Estimates, from a fitted model

At room temperature the ML-estimated elastic constant C11 of GeAu is approximately 110 GPa. At room temperature the ML-estimated elastic constant C11 of LiGdBr4 (I41/a, tetragonal) is approximately 40 GPa. At room temperature the ML-estimated elastic constant C11 of dysprosium ruthenate is approximately 340 GPa. At room temperature the ML-estimated elastic constant C11 of PrAgGe is approximately 140 GPa.